Estimated by a model fitted to DFT

{"formula": "tetragonal SrTiO3", "case": "Sr vacancy beside a Lu_Ti substitution", "xc": "ML-predicted HSE06", "binding energy of the complex formed via Lu_Ti(-1) + v_Sr(0) + h⁺ → Lu_Ti–v_Sr(0) [eV]": 0.48}
{"formula": "monoclinic HfO2", "case": "nearest-neighbour configuration of K substituting for Hf and Cu on the Hf sublattice", "xc": "surrogate HSE06", "remark": "shallow levels aren't counted", "thermodynamic -2/-3 level above the valence band [eV]": 2.14}
{"formula": "wurtzite AlN", "case": "vacancy-mediated P_N (V_N partner) with charge -1", "xc": "estimated HSE06", "migration energy [eV]": 5.01}
{"formula": "orthorhombic Si2N2O", "case": "Co_i-Cu_i pair", "xc": "ML-predicted HSE06", "association energy for Co_i(0) + Cu_i(-1) → Co_i–Cu_i(-1) [eV]": 0.86}
{"formula": "diamond cubic Si", "sg": "#227", "case": "Fe interstitial next to the vanadium interstitial", "xc": "ML-estimated hybrid DFT (HSE06)", "remark": "shallow levels aren't counted", "transition level ε(+/2+) measured from the VBM [eV]": 0.31}
{"formula": "4H-SiC", "case": "F at an interstitial site directly beside the N interstitial", "xc": "ML-estimated HSE06", "binding energy of the complex formed via F_i(-1) + N_i(0) → F_i–N_i(-1) [eV]": 0.76}
{"formula": "anatase TiO2", "case": "Fe_i-Fe_i complex", "xc": "ML-estimated HSE06", "binding energy (positive if they attract) (between neutral defects) [eV]": 0.04}
{"formula": "2H-MoS2", "sg": "P63/mmc", "case": "B on Mo's site next to Ta on Mo's site", "xc": "ML-predicted HSE06", "binding energy in the neutral charge state [eV]": 0.42}
{"formula": "rhombohedral LaAlO3", "case": "nearest-neighbor pair of an extra, interstitial K atom and a vacancy on the La site", "xc": "surrogate HSE06", "remark": "shallow levels aren't counted", "(+1/0) level measured from the valence band maximum [eV]": 0.32}
{"formula": "bixbyite Y2O3", "case": "F occupying one O site paired with a single Sc atom replacing Y at nearest-neighbour distance", "xc": "ML-predicted HSE06", "complex binding energy with E_F at mid-gap [eV]": 0.17}
{"formula": "zinc-blende GaP", "sg": "F-43m", "case": "In_Ga substitutional defect next to F at a site normally held by P", "xc": "ML-estimated HSE06", "binding energy (positive if they attract) (Fermi level at the conduction band's bottom) [eV]": 0.76}
{"formula": "Al2O3", "sg": "R-3c", "case": "Ba migration by the vacancy mechanism, corundum, on Al's site, paired with a vacancy of Al, charge -4", "xc": "ML-HSE06", "rate-limiting migration barrier [eV]": 2.74}
{"formula": "zinc-blende GaAs", "sg": "F-43m", "case": "As vacancy next to a single Li atom replacing Ga", "xc": "surrogate HSE06", "binding energy (positive if they attract) (Fermi level at the conduction band's bottom) [eV]": 0.26}
{"formula": "quartz-type GeO2", "case": "interstitially diffusing Co, q = +1", "xc": "ML-predicted r2SCAN", "migration enthalpy [eV]": 0.27}
{"formula": "bulk 2H-WSe2", "case": "Be interstitial with charge 0", "xc": "ML-r2SCAN", "activation energy for migration [eV]": 1.09}
{"formula": "cubic BAs", "sg": "F-43m", "case": "beryllium at a boron site next to a potassium atom occupying a boron site", "xc": "ML-predicted HSE06", "complex binding energy with E_F at mid-gap [eV]": 0.37}
{"formula": "germanium", "case": "Cr interstitial beside a Te atom occupying a Ge site", "xc": "ML-estimated HSE06", "binding energy for all-neutral constituents [eV]": 0.49}
{"formula": "monoclinic ZrO2", "sg": "P21/c", "case": "Na_Zr-V_O pair", "xc": "ML-estimated HSE06", "remark": "shallow levels aren't counted", "thermodynamic charge transition level (-1/-2) from the valence band [eV]": 4.52}
{"formula": "hexagonal GaN", "case": "interstitial Na beside a Li interstitial", "xc": "ML-estimated HSE06", "binding energy of the pair in charge state +2 [eV]": -0.29}
{"formula": "MgO", "sg": "Fm-3m", "case": "nearest-neighbour configuration of a single Li atom replacing Mg and one Te atom in place of a host O atom", "xc": "ML-estimated HSE06", "remark": "shallow levels aren't counted", "+3/+2 level relative to the VBM [eV]": 0.98}
{"formula": "β-Si3N4", "case": "Zn on Si's site next to interstitial O", "xc": "ML-estimated HSE06", "binding energy (attraction positive) for Zn_Si(-2) + O_i(0) → Zn_Si–O_i(-2) [eV]": 0.36}
{"formula": "zinc-blende InP", "case": "Mo at a site normally held by In next to the P-on-In substitution", "xc": "surrogate HSE06", "binding energy (positive if they attract) (Mo_In(+1) + P_In(+2) → Mo_In–P_In(+3)) [eV]": -0.26}
{"formula": "beta-Ga2O3", "sg": "C2/m", "case": "La occupying one Ga site adjacent to the Hf_Ga substitutional defect", "xc": "ML-HSE06", "binding energy associated with Hf_Ga(+1) + La_Ga(0) → Hf_Ga–La_Ga(+1) [eV]": 0.1}
{"formula": "sphalerite ZnTe", "case": "complex of Cu in place of one Zn atom and La in place of one Zn atom", "xc": "ML-predicted HSE06", "Fermi-level-dependent binding energy at the valence band's top [eV]": 0.15}
{"formula": "crystalline InGaZnO4, with Ga and Zn ordered in rows", "case": "Zr occupying one Ga site and Re at a site normally held by Ga side by side", "xc": "ML-estimated HSE06", "remark": "shallow levels aren't counted", "thermodynamic +3/+2 level above the valence band [eV]": 1.98}
{"formula": "cubic Sc2O3", "case": "nearest-neighbor pair of N substituting for O and C in place of one O atom", "xc": "ML-estimated HSE06", "association energy for C_O(+3) + N_O(-1) → C_O–N_O(+2) [eV]": 3.01}
{"formula": "zircon (ZrSiO4)", "case": "single Sc atom replacing Si directly beside an extra Cr atom between lattice sites", "xc": "ML-estimated HSE06", "remark": "shallow levels aren't counted", "transition level above valence band (+2/+1) [eV]": 2.24}
{"formula": "α-quartz SiO2", "case": "interstitial Cr beside substitutional Ca on the Si sublattice", "xc": "estimated HSE06", "binding energy (positive if they attract) (between neutral defects) [eV]": 6.13}
{"formula": "LiTaO3", "sg": "R3c", "case": "migration of interstitial gold, rhombohedral, charge -1", "xc": "ML-r2SCAN", "migration enthalpy [eV]": 1.09}
{"formula": "wurtzite ZnO", "sg": "P63mc", "case": "interstitial K next to interstitial Li", "xc": "ML-HSE06", "binding energy in the neutral charge state [eV]": -0.33}
{"formula": "bixbyite In2O3", "case": "Mg in place of one In atom paired with a Na atom at an interstitial site", "xc": "ML-predicted HSE06", "remark": "shallow levels aren't counted", "+1/0 ionization level above the VBM [eV]": 0.37}
{"formula": "rhombohedral YOF", "case": "Y-site Cd with an adjacent Y vacancy carrying total charge -4", "xc": "ML-HSE06", "migration barrier [eV]": 2.78}